{"formula": "RuZn3 on AlGaN2(000-1)", "xc": "ML-r2SCAN", "interface energy [J/m2]": 1.75}
{"formula": "HfGe/InGaP2(001) interface", "xc": "ML-r2SCAN", "interface energy [J/m2]": 0.28}
{"formula": "PdGe on In2AsP(001)", "xc": "ML-r2SCAN", "interface energy [J/m2]": 0.71}
{"formula": "HfPd3/3C-SiC(110) interface", "xc": "ML-r2SCAN", "interface energy [J/m2]": 2.28}
{"formula": "HfSi/AlGaN2(0001) interface", "xc": "ML-r2SCAN", "interface energy [J/m2]": 0.65}
{"formula": "Rh2Sb/β-Ga2O3(010) interface", "xc": "ML-r2SCAN", "interface energy [J/m2]": 1.67}
{"formula": "Gd3Si5/Ga2AsP(110) interface", "xc": "ML-r2SCAN", "interface energy [J/m2]": -0.12}
{"formula": "CoSn2/AlGaAs2(110) interface", "xc": "ML-r2SCAN", "interface energy [J/m2]": 0.79}